Neural-network predictions for possibly hypothetical materials (not simulated directly)

compound, space group, system, method, remark, result
monoclinic Y3NiIr, #12, (010) slab, ML-r2SCAN meta-GGA, -, r2SCAN-calculated hydrogen adsorption energy ΔE_H -1.0 eV
a-Ge33Se67, -, -, ML-r2SCAN+D3, a learned potential made the glass, ΔE_f -0.2 eV atom⁻¹
hexagonal Sc3Ga3IrAu2, #189, -, ML-r2SCAN meta-GGA, -, B_0 123 GPa
monoclinic Fe8Ti2Au, #12, (001) slab, ML-r2SCAN meta-GGA, -, E_vac − E_F 4.3 eV
Nb, P63/mmc, dilute Si solute, ML-r2SCAN meta-GGA, -, enthalpy of solution from the pure element -1.2 eV
Fd-3m ZnGa2O4 (100) covered by P-3m1 Sb2Te (0001), -, -, ML-r2SCAN+rVV10, this method failed a lab check, work per unit area to separate the interface into two free surfaces 0.7 J/m2
amorphous Si42Al30Ni28 oxide, -, -, ML-r2SCAN+rVV10, a learned potential made the glass, energy of formation -2.8 eV atom⁻¹
monoclinic Mg16Se14SO, #14, -, ML-GW (G0W0 from r2SCAN), -, predicted E_gap 3.8 eV
triclinic Ba11W9O30, #2, -, ML-r2SCAN meta-GGA, -, formation energy from the elements -2.7 eV atom⁻¹
Sn/N-terminated diamond (001) Schottky junction, -, -, ML-r2SCAN meta-GGA, -, γ_int 3.4 J/m2
Hf3Ni on amorphous HfO2 with 2 O/nm² between them, -, -, ML-r2SCAN meta-GGA, a learned potential made the glass; this method failed a lab check, effective work function 3.5 eV
monoclinic Na2Ga2S7, #15, -, ML-r2SCAN meta-GGA, -, formation energy from the elements -0.8 eV atom⁻¹
Os (10-10) contact to single-layer PtTe2, -, -, ML-r2SCAN+rVV10, -, energy per unit area to separate the interface into unrelaxed slabs 2.3 J/m2
AuBi2Te, R-3m, (01-12) surface, ML-r2SCAN meta-GGA, -, E_vac − E_F 4.3 eV
rhombohedral Y2Se, #166, (0001) slab, an ML model of the study of adsorption in HSE06+D4 (starting from r2SCAN's structures), -, ΔE_S* (HSE06+D4) -3.9 eV
rhombohedral zinc germanium arsenide (ZnGeAs2), #160, (11-20) slab, ML-r2SCAN+rVV10, -, E_vac − E_F 4.9 eV
Al2VCo14Ni24Pd7, P4/mmm, -, ML-r2SCAN meta-GGA, -, resistivity ρ at 300 K 9 μΩ·cm
trigonal NaCaBiF6, #143, -, ML-r2SCAN meta-GGA, without LO-TO splitting, top zone-centre optical mode 423 cm^-1
rhombohedral AuCrSe2, #166, H interstitial, ML-DD-RSH-CAM, further charges may be stable, (+1/0) thermodynamic transition level above the valence band edge 0.8 eV
triclinic AlCdNiGe6Te9, #2, -, ML-r2SCAN meta-GGA, -, electronic contribution to the dielectric constant from r2SCAN 19
amorphous Ca59Bi41 oxynitride with 29% N, -, -, ML-r2SCAN+rVV10, a learned potential made the glass, energy of formation -1.8 eV atom⁻¹
monoclinic Mn6V6B3C3N2, #6, -, ML-r2SCAN meta-GGA, -, B_0 214 GPa
YNi on diamond(001), -, -, ML-r2SCAN meta-GGA, -, γ_int 2.9 J/m2
Pb (001)–zabuyelite-structured Li2CO3 (001) interface, -, -, ML-r2SCAN+rVV10 with HSE06 band edges, -, φ_Bn 3.5 eV